Surrogate-model predictions

crystal & space group & system & method & result \\
\hline
HfZrO$_4$ (HZO) & Pc, monoclinic & Sc-Ta pair ($\mathrm{Sc_{Zr}}$–$\mathrm{Ta_{Zr}}$), chemically ordered alloy & ML-estimated HSE06 & binding energy E$_b$ (positive means attraction) for ($\mathrm{Sc_{Zr}}$–$\mathrm{Ta_{Zr}}$)$^{4-}$ from $\mathrm{Sc_{Zr}}^{-}$ + $\mathrm{Ta_{Zr}}^{3-}$ -0.3 eV \\
α-quartz SiO2 & P3221 & Zn on Si's site next to Zn on Si's site & ML-estimated HSE06 & binding energy E$_b$ (positive means attraction) for ($\mathrm{Zn_{Si}}$–$\mathrm{Zn_{Si}}$)$^{0}$ from $\mathrm{Zn_{Si}}^{0}$ + $\mathrm{Zn_{Si}}^{0}$ 2.11 eV \\
anatase TiO2 & I41/amd & Ni on Ti's site next to Zr on Ti's site & surrogate HSE06 & binding energy E$_b$ (positive means attraction) for ($\mathrm{Ni_{Ti}}$–$\mathrm{Zr_{Ti}}$)$^{+}$ from $\mathrm{Ni_{Ti}}^{0}$ + $\mathrm{Zr_{Ti}}^{0}$ + h⁺ 0.18 eV \\
zinc-blende GaAs & F-43m & As on Ga's site next to interstitial K & ML-predicted HSE06 & binding energy E$_b$ (positive means attraction) for ($\mathrm{As_{Ga}}$–$\mathrm{K_{i}}$)$^{+}$ from $\mathrm{As_{Ga}}^{0}$ + $\mathrm{K_{i}}^{+}$ 0.37 eV \\